Machine-learning estimates for real and hypothetical materials

ML-r²SCAN gives monoclinic Al2Sc8In [No. 12] a minimum unscreened plasma frequency of 1.27 eV. ML-r²SCAN predicts that Sr6La2Ti6Si6Ag3 [P63/mmc] has an E_coh with spin-orbit coupling of 4.02 eV per atom. ML-r2SCAN+U shifted to the HSE06 gap gives triclinic YBa3Ge2O8 [No. 2] a birefringence Δn at 589 nm of 0.043. ML-OFR2 predicts that Ti4OGe [P3m1] has a N(EF) of 0.522 per eV per atom.